Surrogate-model predictions

cubic SrPd2(111)/cubic SiGe(110) interface; estimated r2SCAN+rVV10 (remark: this method failed a lab check: work of separation); work of separation W_sep: 2.07 J/m^2
Fm-3m Ni(111) on P63/mmc AlTi4N3(0001); estimated r2SCAN+rVV10; work of separation W_sep: 5.55 J/m^2
cubic ScB12(110)/cubic Pd16S7(110) interface; estimated r2SCAN+rVV10; work of separation W_sep: 3.36 J/m^2
rhombohedral Bi(0001)/orthorhombic CaTi2O4(001) interface; estimated r2SCAN+rVV10; work of separation W_sep: 0.91 J/m^2
hexagonal Ti5Si3(10-10)/SiC(110) (F-43m) interface; estimated r2SCAN+rVV10 (remark: this method failed a lab check: work of separation); work of separation W_sep: 4.37 J/m^2
cubic Rb2TeCl6(100)/orthorhombic Ba2ZnSb2(010) interface; estimated r2SCAN+rVV10; work of separation W_sep: 0.31 J/m^2
fcc Cu(110)/GaSe(0001) (P6_3/mmc) interface; estimated r2SCAN+rVV10 (remark: this method failed a lab check: work of separation); work of separation W_sep: 0.73 J/m^2
bcc K(100)/C15 YRh2(100) interface; estimated r2SCAN+rVV10; work of separation W_sep: 1.3 J/m^2